Estimated by a model fitted to DFT

Calculations on a film of IrO2(100) (P4_2/mnm) on Cu2GeS3(010) (Cc) with ML-r²SCAN+rVV10 (remark: this method failed a lab check: work of separation) yield a work of separation (WoS) of 1.69 J/m². Calculations on P63/mmc Lu(0001) on F-43m CuI(100) with ML-r²SCAN+rVV10 (remark: this method failed a lab check: work of separation) yield a work of separation (WoS) of 1.58 J/m².